## AlAs (space group F-43m), substitutional magnesium on the aluminum site (MgAl)
ML-DD-RSH-CAM results
remark: further charges may be stable
acceptor ionization energy (0/−): 0.17 eV

## K2O3Os (space group P63/m), substitutional cobalt on the potassium site (CoK)
ML-DD-RSH-CAM results
remark: further charges may be stable
acceptor ionization energy (0/−): 5.34 eV

## ordered CdGeAs1.5P0.5 (space group C2), phosphorus monovacancy (VP)
ML-DD-RSH-CAM results
remark: further charges may be stable
acceptor ionization energy (0/−): 0.35 eV

## ordered Ga0.2Al0.8P (space group Imm2), substitutional selenium on the phosphorus site (SeP)
ML-DFT-HSE06 results
remark: further charges may be stable
acceptor ionization energy (0/−): 2.49 eV